Estimated by a model fitted to DFT

When a tetragonal CuGaSe2(101)/tetragonal Ca4As2O(103) junction is calculated with surrogate r²SCAN+rVV10, the work of separation is 1.2 J/m².

When a cubic NbRuSb(110)/orthorhombic GeS(001) junction is calculated with surrogate r²SCAN+rVV10, the work of separation is 1.5 J/m².

When Ag(001) on a GaN(10−10) (wurtzite type) substrate is calculated with surrogate r²SCAN+rVV10 (remark: this method failed its lab check), the work of separation is 1.4 J/m².

We ran surrogate r²SCAN+rVV10 on Ag(111) on a CaO(110) (rock salt type) substrate (remark: this method failed a lab check: a work of adhesion's change between two substrates) and found that its work of separation is 1.2 J/m².

We ran surrogate r²SCAN+rVV10 on a CsCl-type VTc(110)/cubic ZnGa2O4(110) junction (remark: this method failed a lab check: work of separation) and found that its work of separation is 2.2 J/m².

When P63/mmc Mg(0001) on Pbam Y4C5(010) is calculated with surrogate r²SCAN+rVV10, the work of separation is 1.7 J/m².

When an orthorhombic Nb3B4(001)/rhombohedral Bi4Se3(0001) junction is calculated with surrogate r²SCAN+rVV10, the work of separation is 2.5 J/m².

When a tetragonal MoSi2(101)/monoclinic InNbO4(110) junction is calculated with surrogate r²SCAN+rVV10 (remark: this method failed a lab check: work of separation), the work of separation is 1.6 J/m².

We ran surrogate r²SCAN+rVV10 on a hexagonal TaSi2(0001)/α-Ti3SiC2(0001) junction and found that its work of separation is 4.8 J/m².

When a body-centered cubic Li(110)/hexagonal BaAg5(10-10) junction is calculated with surrogate r²SCAN+rVV10, the work of separation is 1.6 J/m².

When a tetragonal NbP(001)/tetragonal HfH2(101) junction is calculated with surrogate r²SCAN+rVV10, the work of separation is 3.1 J/m².

We ran surrogate r²SCAN+rVV10 on an orthorhombic Y4C5(010)/trigonal SrMg2As2(0001) junction (remark: this method failed a lab check: work of separation) and found that its work of separation is 1.7 J/m².

When a monoclinic TiO(20-1)/hexagonal Tc(10-11) junction is calculated with surrogate r²SCAN+rVV10, the work of separation is 3.6 J/m².

When an orthorhombic Si2N2O(010)/hexagonal AlN(10-10) junction is calculated with surrogate r²SCAN+rVV10, the work of separation is 3.9 J/m².

When a B32 LiGa(111)/hexagonal Cd(0001) junction is calculated with surrogate r²SCAN+rVV10, the work of separation is 0.9 J/m².

When a cubic LaMg(100)/rhombohedral Sb(01-15) junction is calculated with surrogate r²SCAN+rVV10, the work of separation is 2.3 J/m².